Machine-learning estimates, not calculations

Compound; Space group; Case; Theory; Remark; Result
alpha-Al2O3; R-3c; nearest-neighbour configuration of the F-on-O substitution and the Na_i defect; surrogate HSE06; shallow levels aren't counted; thermodynamic charge transition level (0/-2) from the valence band 7.72 eV
HfO2; -; -1 state of O-site As with an adjacent O vacancy, polar orthorhombic; ML-predicted r2SCAN; -; energy barrier for diffusion (excluding formation) 3.02 eV
monoclinic ZrO2; -; In on the Zr site next to a N atom at an interstitial site; ML-estimated HSE06; -; binding energy (positive if they attract) (In_Zr(-1) + N_i(+1) → In_Zr–N_i(0)) 0.54 eV